Machine-learning estimates, not calculations

zinc telluride (110) [F-43m]/ruthenium diarsenide (101) [Pnnm] junction by ML-estimated r2SCAN+rVV10 -> work of separation 1 J/m2
tantalum diarsenide (20-1) [C2/m]/indium monoselenide (0001) [P63/mmc] junction by ML-estimated r2SCAN+rVV10 (remark: this method failed a lab check: work of separation) -> work of separation 0.3 J/m2
BaNbO3(110) [Pm-3m]/iron diselenide (101) [Pnnm] junction by ML-estimated r2SCAN+rVV10 (remark: this method failed a lab check: work of separation) -> work of separation 1.2 J/m2
ZrIr3(111) [Pm-3m]/ThNi2(0001) [P6/mmm] junction by ML-estimated r2SCAN+rVV10 -> work of separation 4.4 J/m2
manganese(II) fluoride (110) [P42/mnm]/silver oxide (110) [Pn-3m] junction by ML-estimated r2SCAN+rVV10 -> work of separation 0.7 J/m2
Pmc21 AlGaN2(010) [wurtzite (10-10)] on P-3m1 ThCu2P2(10-11) by ML-estimated r2SCAN+rVV10 -> work of separation 1.2 J/m2
vanadium(110) [Im-3m]/cadmium diarsenide (100) [I4122] junction by ML-estimated r2SCAN+rVV10 (remark: this method failed a lab check: work of separation) -> work of separation 3 J/m2
magnesium iodide (01-11) [P-3m1]/calcium stannate (01-12) [R-3] junction by ML-estimated r2SCAN+rVV10 -> work of separation 0.8 J/m2
nickel carbide (01-12) [R-3c]/SrSi6N8(100) [Imm2] junction by ML-estimated r2SCAN+rVV10 (remark: this method failed a lab check: work of separation) -> work of separation 2.6 J/m2
Fm-3m Co2FeAl(110) on Fd-3m CoCr2O4(110) by ML-estimated r2SCAN+rVV10 (remark: this method failed a lab check: work of separation) -> work of separation 1.9 J/m2
iridium(111) [Fm-3m]/SrGa2Te4(010) [Cccm] junction by ML-estimated r2SCAN+rVV10 (remark: this method failed a lab check: work of separation) -> work of separation 1.1 J/m2
LaZn5(10-10) [P6/mmm]/aluminum fluoride (11-20) [R-3c] junction by ML-estimated r2SCAN+rVV10 (remark: this method failed a lab check: work of separation) -> work of separation 1.1 J/m2